These calculated values have been blurred a little, so none is exact.

Entry for WTeS on MoSTe: approximate r2SCAN+rVV10 with HSE06 band edges electron barrier from MoSTe into WTeS = about -1.00 eV.
The approximate r2SCAN meta-GGA segregation energy from bulk Al0.25Ga0.75As for N in place of As at the interface of Al0.25Ga0.75As on GaAs(001) (0.78×10¹⁴ per cm²) is -0.05 eV.
The approximate HSE06 hybrid DFT functional places the association energy for (N_O–N_O)• from N_O× + N_O• (energy released on pairing) for nitrogen substituting for oxygen next to nitrogen substituting for oxygen in cubic Sc2O3 at about 2.60 eV.
For the association energy for neutral defects (energy released on pairing) for a gallium-on-arsenic antisite next to tin substituting for gallium in zinc blende GaAs (F-43m) (remark: Ga_As–Sn_Ga(0) can rearrange into a lower defect), the approximate HSE06 hybrid DFT value is about 1.40 eV.
Our approximate r2SCAN (VASP, unrelaxed) estimate of the energy change on segregation from the bulk for substitutional Ga on Si site 3 of plane 3, with 4 Si nearest neighbors, in sample 4 of an amorphous Ni0.50Si0.50 contact to Si is about -0.3 eV.
System: a substitutional arsenic atom next to a carbon interstitial in diamond (C); functional: approximate HSE06 hybrid DFT; association energy for neutral defects (energy released on pairing): 5.9 eV.
Applied to aluminum substituting for silicon next to phosphorus substituting for silicon in HfSiO4 (I41/amd), approximate HSE06 hybrid DFT gives the metastable E_CBM - E(0/1−) as about 0.86 eV.
The entry for β-Al1.5In0.5O3/β-Ga2O3 on β-AlGaO3(010) records the approximate dielectric-dependent hybrid + spin-orbit coupling electron barrier from β-Al1.5In0.5O3 into β-Ga2O3 as about -0.92 eV.
Next is the C impurity occupying Si site 11 in the amorphous Ti0.50Si0.50 contact film on Si (sample 7, neighbouring atoms: 7 Ti and 2 Si), where approximate r2SCAN (VASP, relaxed, k points: 4) puts the electron SBH shift at 0.02 eV.
Turning to the a-Si2Y2O7/InP heterojunction (remark: this method failed its lab check), the approximate r2SCAN with hybrid band edges, after melting in r2SCAN electron barrier from InP into Si2Y2O7 amounts to about 3.1 eV.
If approximate HSE06 hybrid DFT is used for cadmium sitting on aluminum or gallium sites where the AlAs layer meets the underlying GaAs(001) (1.56 × 10¹⁴ atoms per square centimeter), the resulting energy of partitioning from GaAs into AlAs is about 0.02 eV.
The approximate HSE06 + spin-orbit coupling electron barrier from InAs0.5P0.5 into InP for the InP0.5As0.5/InP heterojunction, strained to InP (110) is 0.12 eV.
Turning to gallium substituting for germanium next to nitrogen substituting for oxygen in argutite (GeO2), the approximate r2SCAN meta-GGA ΔE relative to the closest pair (lowest found, q = -2, d = 4.41 Å) amounts to -0.4 eV.
